Wherever a method is named below, the value is a machine-learned estimate of what it would give, not a calculation or measurement. Some random noise has been added.

Applied to the Sn-on-Si substitution paired with Br at a site normally held by Ge at nearest-neighbour distance in SiGe, ordered as zinc blende (the real alloy is random), surrogate HSE06 gives the pair binding energy (neutral charge states, negative if unbound) as about 0.8 eV.
With the surrogate r2SCAN functional, the separation energy per unit area (after relaxation, impurity kept on the side that minimizes the energy) for Ag(001) on SnO2(101) (rutile structure) with F at 5.5 atoms per nm² between them (remark: not checked against measurements) works out to 1.5 J/m².
Property: relaxed film-substrate work of separation; system: the Au(001)/ZnF2(110) (rutile structure) junction incorporating 6.8e14 atoms/cm² of Cl (remark: not checked against measurements); surrogate r2SCAN value: about 0.2 J/m2.
Surrogate HSE06 puts the capture energy (drop in energy on adding one neutral interstitial to the neutral cluster) for a dopant-vacancy complex of composition NV in Ge (Fd-3m) with an extra Au atom between lattice sites attached at 3.9 eV.
For substitutional C at the interface of Cr3Si on SiGe(001) (remark: an idealized interface), surrogate r2SCAN gives the interfacial segregation energy as -1.7 eV.
The segregation energy obtained with surrogate r2SCAN for the V2Ga5/SiGe(001) interface with N at a site normally held by Si (remark: an idealized interface) is -1.95 eV.
Based on surrogate r2SCAN, the relaxed separation energy per unit area for Na(110) on OsB2(110) (ruthenium diboride structure) with 9.0 H atoms per square nanometre where the two meet (remark: not checked against measurements) is estimated at 1.02 J/m².
With the surrogate HSE06 functional, the interstitial trapping energy (energy before capture minus energy after, neutral charge states throughout) for the complex formed when the Zr interstitial joins the dopant-decorated vacancy Al4V in germanium works out to 1.7 eV.
The table lists the surrogate HSE06 binding energy (separated minus paired, all defects neutral) for an extra Mn atom between lattice sites as a nearest neighbour of Sb occupying one Ga site in GaP as 1.0 eV.
In this work, the total neutral-cluster binding energy for a complex of one vacancy and one Ge and three N on adjoining lattice sites in Si (Fd-3m) at the surrogate HSE06 level is 7.7 eV.
The surrogate r2SCAN functional places the segregation energy per atom (most stable interface position minus a position inside the semiconductor) for Fe at an interstitial site at the HfGe2/Si(110) interface (remark: an idealized interface) at -1.8 eV.
For the 1NN complex of an interstitial Al atom with an interstitial O atom in GeO2 (P3121) (remark: all defects neutral), the surrogate HSE06 binding energy is 4.91 eV.
With the surrogate r2SCAN functional, the minimum segregation energy (interface minus semiconductor interior, at the most favourable site) for the Cl interstitial at the interface between amorphous Ti0.6Zn0.4O1.6 and SiGe(001) (remark: an idealized interface; a learned potential made the glass) works out to -4.2 eV.
Using surrogate HSE06, we find that the complex binding energy (sum of the two neutral formation energies minus that of the neutral pair) for the nearest-neighbour pair of a single Sc atom replacing Si and a vacancy on the Ge sublattice in SiGe, ordered as zinc blende (the real alloy is random) is 2.6 eV.
